# Values estimated by a neural network for materials that may not exist (not simulated directly)

Calculations on the (1 1 0) facet of Ni-Hf-Al compound Ni$_2$HfAl (space group #225) with ML-RPBE yield an adsorption energy of atomic nitrogen at the GGA-RPBE level of -1.66 eV.
With ML-r2SCAN with HSE06 band edges, we obtain for the ScPt$_3$–CdZnTe$_2$(110) interface (remark: this method failed a lab check) a barrier height Φ$_{Bn}$ of 0.56 eV.
Calculations on ordered Rb$_{0.5}$K$_{1.5}$Sn$_2$S$_3$ (space group #146) with ML-DD-r2SCANH with spin-orbit coupling yield an estimated bandgap energy of 2.55 eV.
Calculations on ScMo$_2$O$_6$ (scandium molybdenum oxide) (space group #136) with ML-DFT (r2SCAN) yield a plasma energy ħω_p of 1.39 eV.
With ML-DFT (r2SCAN), we obtain for BaTa6O16 (space group P1) an elastic shear modulus of 80 GPa.
Calculations on La$_2$SbIr$_3$Ta$_4$ (space group #115) with ML-DFT (r2SCAN) yield an estimated bandgap energy of 0.00 eV.
With ML-DFT (r2SCAN), we obtain for the Nb-Co-Ni-Sn compound Nb$_4$Co$_{15}$Ni$_{45}$Sn$_{16}$ (space group #65) an estimated bandgap energy of 0.00 eV.
With an ML model of a dielectric-dependent hybrid+SOC, we obtain for a CaSnO$_3$/CaTi$_{0.25}$Zr$_{0.75}$O$_3$ heterostructure, strained to SrTiO$_3$ (001) (remark: this method failed a lab check) a valence band offset ΔE$_v$ (positive if lower in CaZr$_{0.75}$Ti$_{0.25}$O$_3$) of -0.49 eV.
Calculations on N on O's site in HfV2O7 (space group Pa-3) (in the growth that favours it most) with ML-r2SCAN with HSE06 band edges (remark: further charges may be stable) yield an E$_{form}$ (E$_F$ at midgap) of 3.65 eV.
Calculations on the a-SiO$_2$/a-HfO$_2$ interface with Ag–Gd oxide interlayer (cation ratio 50:50) with ML-DFT (r2SCAN) (remark: a learned potential made the glass; this method failed a lab check; the HfO2 is largely crystalline) yield a V$_{th}$ shift of -0.844 V.
With ML-DFT (r2SCAN), we obtain for the Er-Zn-In-Cu compound ErZn$_5$InCu$_3$ (space group #146) a formation enthalpy of -0.20 eV/atom.
With ML-r2SCAN with HSE06's shift, we obtain for amorphous As27Ge38Te35 (remark: a learned potential made the glass; this method failed a lab check) an estimated Tauc gap of 0.45 eV.
With ML-hybrid DFT (HSE06), we obtain for strontium metavanadate (1 1 $\bar{2}$) (space group #15) (from the bulk band edges) an ionization potential of 9.04 eV.
Calculations on glassy 75.9SiO2·20.5Al2O3·3.6CaO with ML-DFT (r2SCAN) (remark: a learned potential made the glass) yield an ε$_s$ of 5.06.
Calculations on barium zirconium sulfide (space group #62) with ML-DFT (r2SCAN) yield an optical dielectric constant calculated with r2SCAN of 8.1.
With ML-r2SCAN+rVV10, we obtain for a-Mg$_{0.47}$Si$_{0.31}$B$_{0.22}$O$_{0.98}$N$_{0.29}$ (remark: a learned potential made the glass) a mass density ρ$_m$ of 2.71 g cm⁻³.